Values estimated by a neural network for possibly hypothetical materials (not calculations)

At the ML-r2SCAN level, the (0001) surface of Zr2Fe2Cu2Ru4F5 in P-3m1 shows a surface formation energy of 0.06 J/m².
At the ML-r2SCAN level, an InGaTe(107) slab in I41md shows a surface formation energy of 0.36 J/m².